Estimated by a model fitted to DFT

Crystal	Method	Work of separation W_sep [J m-2]
TbMg(110) [Pm-3m]/TiTc(110) [Pm-3m]	ML-r2SCAN+rVV10	3
Im-3m Na(111) on I4/mmm Pt2Si(101)	ML-r2SCAN+rVV10	1.7
P2/c ScTaO4(110) on Fd-3m Ca2Ta2O7(110)	ML-r2SCAN+rVV10	1.1
YZn(100) [Pm-3m]/Mo2N(001) [I41/amd]	ML-r2SCAN+rVV10	2.9